Approximate values from a learned model for real and hypothetical materials (not simulated directly).

ML-r²SCAN gives Cr₃Ni₇B₂ in P6₃/mmc a C11 of 335 GPa.
ML-r²SCAN predicts that SrP₂O₆ in C2/m has a C11 of 111 GPa.
ML-r²SCAN gives MnCa₅ in Cmmm a C11 of 36 GPa.
ML-r²SCAN predicts that SrIn₂Ag₂ in I4/mmm has a C11 of 73 GPa.
ML-r²SCAN gives Ti₂Ge₂SbTe in P4/nmm a C11 of 199 GPa.
ML-r2SCAN+rVV10 gives SrIn₂Bi₂ in P6₃/mmc a C11 of 65 GPa.
ML-r²SCAN gives Sc₄CTe₂Pt in P2/m a C11 of 151 GPa.
ML-r²SCAN predicts that Ca₄Ni₅Bi₄ in Cmmm has a C11 of 104 GPa.
ML-r²SCAN gives SrAlSiH in P3m1 a C11 of 142 GPa.
ML-r2SCAN+rVV10 predicts that Tl₃LiTe₂ in P2₁/c has a C11 of 32 GPa.
ML-r2SCAN+rVV10 predicts that LaY₂Bi₂ in P4/mbm has a C11 of 104 GPa.
ML-r²SCAN predicts that Y₄Rh₇Ge₆ in Im3̄m has a C11 of 246 GPa.